Crystal, Space group, Theory, Bulk modulus [GPa]
AlSc2O, "P6_3/mmc, No. 194", ML-r2SCAN, 111
TiAlBiPbO6, "P4_2/m, No. 84", ML-r2SCAN, 77
CaY5MgIn2Pt2, P4/mmm, ML-PBEsol, 64
Ga2BeSb12Se7S14, "P4/mmm, No. 123", ML-r2SCAN+rVV10, 39.5
Ti12Al3Ga8Ag, P4/mmm, ML-r2SCAN, 122
AlPt3Y4, "P-62m, No. 189", ML-r2SCAN, 97
Fe3Ca2Si, "R-3m, No. 166", ML-r2SCAN, 72
Ba7Sr15Cu2Pt7Rh8, P321, ML-r2SCAN+rVV10, 40.9
Bi3FeMg2O8, "P-1, No. 2", ML-r2SCAN+U, 72
Li2Cs2SiS4, "P-1, No. 2", ML-r2SCAN+rVV10, 24.1
Ho4Na5Si4O16F, "I-4, No. 82", ML-r2SCAN, 119
Cu2Nb2B, "R-3m, No. 166", ML-r2SCAN, 181
In3ZnCu6, "P2_1/m, No. 11", ML-r2SCAN, 112
ZrMgTe3, "P2_1/m, No. 11", ML-r2SCAN+rVV10, 33.9
Zn2Mg3As4, "C2/m, No. 12", ML-r2SCAN, 60
Co4TiSc3, "P4/mmm, No. 123", ML-r2SCAN, 115
Mn3ZnCaSi5O15, "P-1, No. 2", ML-r2SCAN+U, 108
ZnCd2TlSe4, "I-42m, No. 121", ML-r2SCAN+rVV10, 49.7
Ga2Ru2Nb2B, "C2/m, No. 12", ML-r2SCAN, 202
CuSnP2Se6, C2, ML-r2SCAN+rVV10, 27.7
Ta3TiB4, "Cm, No. 8", ML-r2SCAN, 277
C8H10Cu2F4Br4O2, "P2_1/c, No. 14", ML-r2SCAN+rVV10, 13.2
Sb3O5, "Cmcm, No. 63", ML-r2SCAN+U, 48.0
WIn2O3, "Cmcm, No. 63", ML-r2SCAN, 55
Zn5Ag, "P-62m, No. 189", ML-PBEsol, 103
Ir3Ni, "Cmmm, No. 65", ML-r2SCAN, 329
RbS, "Pnnm, No. 58", ML-r2SCAN+rVV10, 19.6
Pt3IrY2Ge4, "P-4m2, No. 115", ML-r2SCAN, 155
ZrFe6Sn8Au, Cmm2, ML-r2SCAN, 93
Hf4Zr2Al2Ga8Cu, I-4m2, ML-r2SCAN, 122
Ru2ZnSe6, "P4_2/mnm, No. 136", ML-r2SCAN, 107
FeGa3K2O7, "Pbam, No. 55", ML-r2SCAN, 104